Neural-network predictions for possibly hypothetical materials:

When orthorhombic HfZrIr2 (Amm2) is calculated with ML-r²SCAN, the bulk modulus K is 199 GPa.